ML estimates for known or invented materials:

Formula  Functional  Remark  Interfacial work of separation [J/m^2]
Fm-3m Ni(111) on P21/m HfS3(001)  ML-r²SCAN+rVV10  this method failed a lab check  1.71
hexagonal NdGa2(10-11) on hexagonal NiSb(10-10)  ML-r²SCAN+rVV10  this method failed a lab check  1.67
rock-salt MgO(100) on B2 TbMg(100)  ML-r²SCAN+rVV10  this method failed a lab check  1.06
hcp Os(10-11) on trigonal CaSb2O6(11-20)  ML-r²SCAN+rVV10  this method failed a lab check  2.69
Immm CsS(010) on Cmcm InPO4(001)  ML-r²SCAN+rVV10  this method failed a lab check  1.08
C15 HfMo2(111) on tetragonal TeO2(110)  ML-r²SCAN+rVV10  this method failed a lab check  4.95
orthorhombic TlI(010) on tetragonal Cu2ZnGeSe4(101)  ML-r²SCAN+rVV10  this method failed a lab check  0.37
hexagonal K3P(0001) on cubic BaS(100)  ML-r²SCAN+rVV10  this method failed a lab check  0.32
hexagonal ZnS(0001)A on rhombohedral KNdTe2(10-14)  ML-r²SCAN+rVV10  this method failed a lab check  0.64
tetragonal LaOF(100) on cubic PbS(100)  ML-r²SCAN+rVV10  this method failed a lab check  0.76
trigonal CaCd2Sb2(0001) on TiO2(101) [P42/mnm]  ML-r²SCAN+rVV10  this method failed a lab check  0.59
orthorhombic BaAu2P4(001) on orthorhombic PbBr2(001)  ML-r²SCAN+rVV10  this method failed a lab check  0.43